These calculated values have been blurred a little, so none is exact.

Next is the Ru (20-21) GB co-doped with P (interstitial position 1) and O (large-volume substitutional position), where approximate DFT-r2SCAN puts the mean segregation energy ΔE_seg per point defect at about -1.86 eV.
If you need the valence band lineup (In0.5Al0.5P measured from In0.5Ga0.5P) for the In0.5Al0.5P/In0.5Ga0.5P(001) interface, approximate DFT-HSE06 gives about -0.19 eV.
Next is a 2-fold supercell of the Σ5(310) boundary in Mo with C segregated interstitially at positions 1 and 2, where approximate r2SCAN (Ansatz, relaxing) puts the mean segregation energy ΔE_seg per point defect at about -2.2 eV.
At the approximate PBE0 level, the binding energy ((N_O-v_In)^{0} formed from N_O^{0} + v_In^{0}, positive if bound) for N on O's site next to a vacancy of In in InGaZnO4 (P2/m, an ordered alloy) (remark: the host may rearrange around v_In(0)) is about 2.8 eV.
In the approximate PBE0 description of Sr substituting for Zr next to Nb substituting for Zr in monoclinic ZrO2, the (−/2−) defect level above the top of the valence band is about 4.7 eV.
The entry for C_Ge or C_Si at the Si0.5Ge0.5/Si(111) interface (1.95×10¹⁴ atoms/cm²) (remark: the alloy is an ordered stand-in) records the approximate DFT-r2SCAN change in the band discontinuities (Si0.5Ge0.5 minus silicon) as about -0.08 eV.
For a missing O atom next to S substituting for O in monoclinic HfO2 (remark: a level of S_O–v_O may be missing), the approximate DFT-HSE06 (4+/2+) defect level above the top of the valence band is 1.51 eV.
Checked the approximate r2SCAN+rVV10 W_sep for F-43m InSb(100) on P6222 CrSi2(10-10) and got 2.21 J m⁻².
For the 2D heterostructure ZrSe3/GaS, the conduction band lineup (ZrSe3 measured from GaS) expected from approximate r2SCAN+rVV10 with HSE06 band edges is about -1.19 eV.
Within the approximate HSE06 + spin-orbit coupling approximation, the valence band lineup (InP measured from In0.625Al0.375As) for InP/In0.625Al0.375As on InP(110) takes the value about -0.5 eV.
Note on Li substituting for Ga next to As substituting for N in wurtzite GaN (P63mc) (remark: As_N–Li_Ga can rearrange into a lower defect): binding energy (Fermi energy at mid-gap, positive if bound) with approximate DFT-HSE06 is about 1.10 eV.
For Si on C's site next to Ti on Si's site in 4H-SiC (P63mc), we find the approximate DFT-r2SCAN E(d = 4.4 Å) − E(nearest pair) for q = 0 (lowest found) to be about 0.29 eV.
The approximate DFT-HSE06 prediction for the conduction band lineup (Si0.5Ge0.5 measured from Ge) of the interface of Si0.5Ge0.5 on Ge(001) (remark: the alloy is an ordered stand-in) is -0.20 eV.
Entry for PrMg2(111)/La2GeI2(0001) (remark: this method failed a lab check: a barrier's change between two metals on one substrate; 4f levels left out): approximate r2SCAN+rVV10 with HSE06 band edges p-type barrier height = 0.69 eV.
What does approximate DFT-r2SCAN give for the grain boundary segregation energy for the lowest-energy site of Bi dissolved in Al at 700 K? -1.69 eV.
The short answer is that the approximate r2SCAN+rVV10 work of separation without relaxation for 1L-α-In2Se3 (tetrahedral In down) supported on Ti2CCl2 is about 0.21 J m⁻².
